Estimated by a model fitted to DFT

Q: What does estimated DFT-HSE06 give for a defect pair of an In-on-Hf substitution and a S-on-O substitution in o-HfO₂ [Pca2₁, No. 29] (remark: shallow levels aren't counted)?
A: The (7+/5+) CTL above the VBM is 0.58 eV.